Surrogate-model predictions

Compound, Symmetry, Case, Functional, Remark, Result
zinc-blende AlAs, -, S_As-H_i complex, estimated HSE06, shallow levels aren't counted, +2/0 level relative to the VBM 0.43 eV
silicon, -, 1NN complex of the Co_i defect with Pd occupying one Si site, estimated HSE06, -, "binding energy, neutral complex from neutral partners 1.2 eV"
bulk 2H-MoS2, -, substitutional Mg on the Mo site directly beside a single Sc atom replacing Mo, ML-estimated HSE06, -, binding energy at E_F = the valence band's top 0.8 eV
CuAu-type InGaAs2, -, "nearest-neighbor pair of a K_In substitution and an In_Ga substitution, an ordered alloy", estimated HSE06, -, binding energy when E_F lies at mid-gap -0.05 eV
wurtzite GaN, P63mc, nearest-neighbor pair of substitutional Sr on the Ga sublattice and Mo on the Ga site, surrogate HSE06, -, binding energy of the pair in charge state +2 1.52 eV
monoclinic HfO2, -, complex of an interstitial Li atom and one F atom in place of a host O atom at nearest-neighbour separation, estimated HSE06, -, E_B (neutral) 0.73 eV
NiSi, Pnma, "O migration by the vacancy mechanism, orthorhombic, on Ni's site, paired with a vacancy of Ni", estimated r2SCAN, -, activation energy for migration 2.31 eV
bixbyite In2O3, -, N on the O site paired with a Ti_In substitution, estimated HSE06, -, fixed-charge binding energy for N_O(+3) + Ti_In(+1) → N_O–Ti_In(+4) -0.53 eV